formula  symmetry  theory  remark  result
Au1 C1 Fe2  #123  ML-r²SCAN  -  spin polarization of the current 19 %
I1 P1 Zn2  #122  ML-r2SCAN+rVV10  -  V/N 25 Å³/atom
amorphous As71B16Mg13 oxynitride with 25% N  -  ML-r2SCAN with HSE06's shift  a learned potential made the glass; this method failed a lab check  optical constant n at 633 nm 1.91
C2 Sb2 Y3 Zr1  #156  ML-r²SCAN  -  bulk/shear modulus ratio 2.2
Ba6 Cl2 H1 N3  #47  ML-r2SCAN shifted to the HSE06 gap  -  ν_d 9
Bi2 Co5 Ga1 Ge1 Mn5 Sn2  #139  ML-r²SCAN  -  highest magnetic moment on any atom 3.7 Bohr magnetons
K1 O26 U1 W8 Zn3  #19  ML-r2SCAN+U  -  spontaneous magnetization 0.05 T
In2 Pd5 Sb1  #139  ML-r²SCAN  -  imaginary part of the interband dielectric function at 0.75 eV 41